Learned estimates of DFT results for real and hypothetical materials.

[ML-r2SCAN+U+rVV10] Cs2KCrBr6 (Fm-3m, No. 225): energy difference from the first conduction band to the next with the same spin = 0.07 eV
[ML-r2SCAN+rVV10] Co(CH4N2S)2(SCN)2 (P-1, No. 2): magnon bandwidth = 1.77 meV
[ML-r2SCAN+U shifted to the HSE06 gap] Ga6Fe4SbP4O26 (Imma, No. 74): lowest photon energy with direct absorption coefficient α_dir ≥ 10 μm⁻¹ = 3.57 eV
[ML-r2SCAN shifted to the HSE06 gap] BaY2Ta2O9 (I4/mmm, No. 139): n at 589 nm = 2.08
[ML-DFT-r2SCAN] Mg3SiO4Br2 (Pnma, No. 62), at T = 300 K: median group speed of heat-conducting phonon modes = 2.69 km/s
[ML-r2SCAN+rVV10 shifted to the HSE06 gap] GaBrCl2 (P-1, No. 2): lowest photon energy with direct absorption coefficient α_dir ≥ 1 μm⁻¹ = 4.89 eV
[ML-DFT-r2SCAN] EuSc5 (Cmmm, No. 65): λ at the reflectance dip = 483 nm
[ML-r2SCAN+U and HSE06] SrTa2O4 (C2221): highest longitudinal piezoelectric constant e = 0.17 C m⁻²